ML-hybrid DFT (HSE06) gives Pb15CuS48 [Cm] an estimated E_gap of 0.75 eV.